ML-HSE06 hybrid DFT gives tetragonal Ge$_{3}$LiSbSe$_{5}$ (No. 81) a predicted smallest direct band-gap energy E$_{g}$,dir of 1.55 eV.